Estimated by a model fitted to DFT

Compound; Theory; Remark; Work of separation [J/m²]
tetragonal NbPd3(101) on a tetragonal W5Si3(101) substrate; ML-estimated r2SCAN+rVV10; -; 4.78
Au(001) coating on LaGaO3(010); ML-estimated r2SCAN+rVV10; this method failed a lab check: a work of adhesion's change between two substrates; 1.5
tetragonal Li2CN2(101) on an orthorhombic MoO3(100) substrate; ML-estimated r2SCAN+rVV10; -; 0.46
hexagonal Zr2InN(0001) on an orthorhombic ZnAs(010) substrate; ML-estimated r2SCAN+rVV10; this method failed a lab check: work of separation; 2.92
Pb(001) coating on LaAlO3(10−14); ML-estimated r2SCAN+rVV10; this method failed a lab check: a work of adhesion's change between two substrates; 0.49
Fm-3m PtIn2(111) on Pm-3m TbMg(100); ML-estimated r2SCAN+rVV10; -; 2.57
hexagonal Tm(0001) on a hexagonal PdTe(0001) substrate; ML-estimated r2SCAN+rVV10; -; 3.62
hexagonal Si3N4(10-10) on an orthorhombic FeAs2(010) substrate; ML-estimated r2SCAN+rVV10; -; 1.2